Properties predicted by machine learning for possibly hypothetical materials (not simulated directly):

1. Bi2 K1 Sb1 Sr7 Te3 [P-1]: ML-hybrid DFT (HSE06) estimated band gap 1.62 eV